Properties predicted by machine learning (not first-principles results)

When the H interstitial in C7Mg2NiSi6 (space group P3m1, trigonal) is calculated with an ML model of the study of a defect (r²SCAN, against HSE06's band edges) (remark: further charges may be stable), the defect formation energy at mid-gap under the most favorable growth conditions is 1.61 eV.

We ran ML-r²SCAN with HSE06 band edges on a Dy-on-Sn substitution in As4BeMgSn2 (space group I-4, tetragonal) (in the growth limit that most favours this defect) (remark: further charges may be stable) and found that its midgap formation energy is 1.99 eV.

We ran ML-r²SCAN with HSE06 band edges on a Rb-on-Ba substitution in BaCa2CdS4 (space group I-42m, tetragonal) (in the growth limit that most favours this defect) (remark: further charges may be stable) and found that its midgap formation energy is 0.05 eV.

We ran ML-r²SCAN with HSE06 band edges on La vacancy in LaCuO2 (space group R-3m) (in the growth that favours it most) (remark: further charges may be stable) and found that its midgap formation energy is 2.44 eV.

We ran ML-r²SCAN+rVV10 with HSE06 band edges on a F-on-Se substitution in Ba2GeSe2Te2 (space group P2_1/m, monoclinic) (in the growth limit that most favours this defect) (remark: further charges may be stable) and found that its midgap formation energy is 1.38 eV.

When an O vacancy in H5Na3O16S4 (space group P312, trigonal) (in the growth limit that most favours this defect) is calculated with ML-r²SCAN with HSE06 band edges (remark: further charges may be stable), the midgap formation energy is 1.11 eV.

When an Al-on-Sb antisite defect in AlBa3Sb3 (space group Cmce, orthorhombic) (in the growth limit that most favours this defect) is calculated with ML-r²SCAN+rVV10 with HSE06 band edges (remark: further charges may be stable), the midgap formation energy is 1.88 eV.

When a Cl-on-O substitution in alpha-Bi2Mo3O12 is calculated with an ML model of the study of a defect (r²SCAN, against HSE06's band edges) (remark: further charges may be stable), the defect formation energy at mid-gap under the most favorable growth conditions is 0.51 eV.

When a Cu-on-Cd substitution in Cd3Mg2S4Te (space group I-4m2, tetragonal) (in the growth limit that most favours this defect) is calculated with ML-r²SCAN+rVV10 with HSE06 band edges (remark: further charges may be stable), the midgap formation energy is 0.25 eV.

When the H interstitial in Hf2S6Ti (space group C2/m, monoclinic) (in the growth limit that most favours this defect) is calculated with ML-r²SCAN+rVV10 with HSE06 band edges (remark: further charges may be stable), the midgap formation energy is 0.51 eV.

When Cd vacancy in Ba3SrCd2W2O12 (space group R3m) (in the growth that favours it most) is calculated with ML-r²SCAN with HSE06 band edges (remark: further charges may be stable), the midgap formation energy is 0.53 eV.

When I on O's site in Nb2O5 (space group C2/c) (in the growth that favours it most) is calculated with ML-r²SCAN with HSE06 band edges (remark: further charges may be stable), the midgap formation energy is 0.98 eV.

When interstitial Ca in Bi2CaS4 (space group C2/m, monoclinic) (in the growth limit that most favours this defect) is calculated with ML-r²SCAN with HSE06 band edges (remark: further charges may be stable), the midgap formation energy is 0.80 eV.

We ran an ML model of the study of a defect (r²SCAN+rVV10, against HSE06's band edges, with one trapped carrier's self-interaction removed) on a S-on-I substitution in AgI3Li2 (space group C2/m, monoclinic) (remark: further charges may be stable) and found that its defect formation energy at mid-gap under the most favorable growth conditions is 0.48 eV.

When a C-on-O substitution in Cs3O8P2Y (space group P2_1, monoclinic) (in the growth limit that most favours this defect) is calculated with ML-r²SCAN with HSE06 band edges (remark: further charges may be stable), the midgap formation energy is 3.97 eV.

We ran ML-r²SCAN+rVV10 with HSE06 band edges on a Se-on-Al antisite defect in AgAlP4Se14Ti2 (space group F222, orthorhombic) (in the growth limit that most favours this defect) (remark: further charges may be stable) and found that its midgap formation energy is 1.11 eV.

We ran ML-r²SCAN with HSE06 band edges on an O vacancy in BBeO4Y (space group I-4, tetragonal) (in the growth limit that most favours this defect) (remark: further charges may be stable) and found that its midgap formation energy is 1.46 eV.

We ran ML-r²SCAN with HSE06 band edges on O on F's site in ZnPdF6 (space group R-3) (in the growth that favours it most) (remark: further charges may be stable) and found that its midgap formation energy is 2.36 eV.

We ran an ML model of the study of a defect (r²SCAN, against HSE06's band edges) on an Al-on-Mg substitution in B7Mg (space group Imma, orthorhombic) (remark: further charges may be stable) and found that its defect formation energy at mid-gap under the most favorable growth conditions is 0.72 eV.

We ran an ML model of the study of a defect (r²SCAN, against HSE06's band edges) on a Cd-on-In substitution in InP (space group P6_3mc, hexagonal) (remark: further charges may be stable) and found that its defect formation energy at mid-gap under the most favorable growth conditions is 0.36 eV.

We ran ML-r²SCAN with HSE06 band edges on Tb on Cu's site in CuGa3P2Se2 (space group P-4m2) (in the growth that favours it most) (remark: further charges may be stable) and found that its midgap formation energy is 2.77 eV.

We ran ML-r²SCAN with HSE06 band edges on a Be-on-B substitution in Al3B9Ho8O30 (space group Cc, monoclinic) (in the growth limit that most favours this defect) (remark: further charges may be stable) and found that its midgap formation energy is -0.47 eV.

When Hg on Se's site in Hg4BeSe5 (space group I-4) (in the growth that favours it most) is calculated with ML-r²SCAN+rVV10 with HSE06 band edges (remark: further charges may be stable), the midgap formation energy is 0.36 eV.

When Ag on Cs's site in Cs3Ag3As2 (space group R-3m) (in the growth that favours it most) is calculated with ML-r²SCAN+rVV10 with HSE06 band edges (remark: further charges may be stable), the midgap formation energy is 1.13 eV.